Formula & Symmetry & Method & Interband ε2 (0.75 eV) \\
\hline
tetragonal Sc₅IrGa₂ & No. 140 & ML-DFT (r2SCAN) & 52 \\
LaPt2Bi & P4/mmm & ML-DFT (r2SCAN) & 37.4 \\
monoclinic NiAuZn & No. 8 & ML-DFT (r2SCAN) & 37.8 \\
rhombohedral Tb₂Ir₃Ga & No. 166 & ML-DFT (r2SCAN) & 50.8 \\
tetragonal AlCd₄CuHg₄ & No. 102 & ML-DFT (r2SCAN) & 70 \\
orthorhombic Zr₂PdRh₅ & No. 55 & ML-DFT (r2SCAN) & 41.7 \\
monoclinic Ti₂V₃C₄ & No. 12 & ML-DFT (r2SCAN) & 41.9 \\
tetragonal Sr₄AgW₃ & No. 123 & ML-DFT (r2SCAN) & 31.7 \\
tetragonal Sr₂Pd₄Ga₃Li & No. 115 & ML-DFT (r2SCAN) & 52 \\
tetragonal ZrPd₆Al & No. 123 & ML-DFT (r2SCAN) & 21.2 \\
tetragonal RuCuZn₂ & No. 139 & ML-DFT (r2SCAN) & 24.3 \\
tetragonal CaTa₂Rh₃ & No. 123 & ML-DFT (r2SCAN) & 46.0 \\